Predictions of a model fitted to DFT for real and hypothetical materials

formula  symmetry  method  remark  result
CuPtO2  No. 119  ML-r2SCAN+U  -  enthalpy of formation -0.6 eV/atom
amorphous SiO2/HfO2 with a dipole layer of Mo oxide (10.9×10¹⁴ cations/cm²)  -  ML-r²SCAN  a learned potential made the glass; this method failed a lab check; the HfO2 is largely crystalline  Vth change -0.25 V